These calculated values have been blurred a little, so none is exact

crystal; case; method; remark; association energy for N_O(+5) + Ta_Hf(+1) → N_O–Ta_Hf(+6) [eV]
monoclinic HfO2; single N atom replacing O adjacent to a single Ta atom replacing Hf; approximate HSE06; "N_O–Ta_Hf(+6) has rearranged away from the named sites; N_O–Ta_Hf(+6) may not be converged; N_O(+5) may not be converged"; -1.09